Na2CdSnTe2Se2 (P-1) | ML-r2SCAN meta-GGA | electronic permittivity by r2SCAN: 6.10
Hf3Pa2Ti2O15 (I212121) | ML-r2SCAN meta-GGA | electronic permittivity: 5.36
LiSr2AsSe (P63/mmc) | ML-r2SCAN meta-GGA | electronic permittivity by r2SCAN: 6.05
Sr3Ta6SiO20 (I41/amd) | ML-r2SCAN meta-GGA | electronic permittivity: 4.27